# Neural-network predictions for materials that may not exist (not calculations)

With ML-r2SCAN+rVV10 with HSE06 band edges, we obtain for Cl_S in orthorhombic BaTeS3 [Pnma] (remark: further charges may be stable) a (+/0) level relative to the valence band maximum of 1.40 eV.